Ti₆TaGe (titanium tantalum germanide) in P4/nmm, No. 129
functional: ML-r2SCAN
incompressibility: 125 GPa

intermetallic Y₂PtZn₃ in P4mm, No. 99
functional: ML-r2SCAN
incompressibility: 86 GPa